Estimates, from a fitted model

For each compound: ML-estimated volume per atom V₀ [Å³ per atom]; ML-estimated Vickers hardness H_V [GPa]; ML-estimated thermal conductivity [W/(cm K)]; ML-estimated Debye temperature [K]; ML-estimated bulk modulus [GPa]
ZnSiPb: 23 2.28 0.190 195 52
K2Si3GeO9: 13.1 6.8 0.0245 562 80
MnSbC2N2Cl2F6: 18.1 1.24 0.0099 192 15
SrLiAsS3: 23 1.60 0.0106 271 35
MgF6Si5N2O5: 14.1 7.5 0.0378 481 49
TiGaGeRu: 14.8 6.0 0.075 353 160
Pr2SiO4(RuN2): 12.8 10.7 0.0362 418 150
Ba2BiI2F5: 24 1.48 0.0071 175 33